However they are worded, all statements below give machine-learned estimates of the named method's results, not calculations or measurements. Some random noise has been added.

Note that the surrogate HSE06 interstitial trapping energy for germanium containing the Li interstitial attached to a vacancy with two Si on neighbouring lattice sites (remark: all defects neutral) is 1.52 eV.
At the surrogate r2SCAN level, the segregation energy per atom (most stable interface position minus a position inside the semiconductor) for one S atom in place of a host Si atom at the interface of Gd5Si3 on Si(111) (remark: an idealized interface) is -4.51 eV.
For the best-site segregation energy (interface minus semiconductor interior) of the C interstitial placed at the CoSi2-on-Ge(001) interface (remark: an idealized interface), surrogate r2SCAN yields -3.99 eV.
If you need the neutral-pair binding energy (positive when the pair is more stable than its separate neutral parts) for the nearest-neighbour pair of the Ni_i defect and Zn occupying one Ge site in SiGe, ordered as zinc blende (the real alloy is random), surrogate HSE06 gives about 1.24 eV.
For Sn occupying one Si site at the boundary between Si(111) and a film of V3Ge (remark: an idealized interface), we find the surrogate r2SCAN dopant segregation energy to be -0.1 eV.
The relaxed separation work obtained with surrogate r2SCAN+rVV10 for Mo(110) on polar orthorhombic hafnia-type ZrO2(210) with C at an areal density of 7.8 nm^-2 where the two meet (remark: this method failed a lab check: a work of adhesion's change between two substrates) is 1.40 J/m2.
In surrogate HSE06, the trapping energy (energy released when the neutral cluster binds one more neutral interstitial) associated with the vacancy-centred ZnV cluster in Si with a single Cu interstitial attached is 3.3 eV.
Surrogate HSE06 predicts the defect-pair binding energy (all species neutral, positive for attraction) for the first-neighbour pair formed by N substituting for Ge and Zr substituting for Ge in SiGe, ordered as zinc blende (the real alloy is random) to be about 2.3 eV.
This section concerns one H atom in an interstitial position placed at the TaRh3-on-Si(001) interface (remark: an idealized interface), whose best-site segregation energy (interface minus semiconductor interior) in surrogate r2SCAN is about -0.8 eV.
For the stepwise interstitial binding energy of a vacancy decorated with two S on adjacent substitutional sites in germanium after capturing Cu at an interstitial site (remark: all defects neutral), surrogate HSE06 yields about 2.9 eV.
[surrogate HSE06] The pair binding energy for the nearest-neighbour pair of Y on the Ti sublattice and one S atom in place of a host O atom in SrTiO3 (remark: all defects neutral) is 0.1 eV.
For an interface holding 6.8e14 atoms/cm² of Cr between Mo(110) and Ru-ended caesium chloride-type RuSi(111) (remark: this method has passed no lab check, and failed one on pairs that react), we find the surrogate r2SCAN+rVV10 relaxed adhesion energy (work per area to split the interface, minimized over which surface keeps the impurity) to be 4.8 J/m2.
Question: For the first-neighbour pair formed by Hf on the Si sublattice and the Al_i defect in SiGe, what is the pairing energy (isolated neutral defects minus neutral pair, positive if bound) in surrogate HSE06? Answer: 2.87 eV.
For the relaxed separation work (lower of the values for leaving the impurity on the film or on the substrate) for the V(110)/rutile-type TiO2(100) interface after the addition of 12.3 atoms/nm² of Al (remark: this method failed a lab check: a work of adhesion's change between two substrates), the surrogate r2SCAN+rVV10 value is 1.7 J/m².
We consider the first-neighbour pair formed by Zr at a site normally held by Si and an interstitial Zn atom in SiGe, for which the surrogate HSE06 pair binding energy (neutral charge states, negative if unbound) is 3.0 eV.
Surrogate r2SCAN | the Al(111)/tugarinovite-type MoO2(010) interface with 12.4 atoms/nm² of S (remark: not checked against measurements) | relaxed film-substrate work of separation | 0.4 J/m²
The surrogate r2SCAN+rVV10 result for the relaxed separation energy per unit area of Ag(111) on C40-type VSi2(11-21) with 1.9 H atoms per square nanometre between them (remark: this method has passed no lab check, and failed one on pairs that react) is about 1.8 J/m².
The surrogate HSE06 result for the total neutral-cluster binding energy of a monovacancy with two In and two Bi substituted in its first shell in silicon is 6.47 eV.
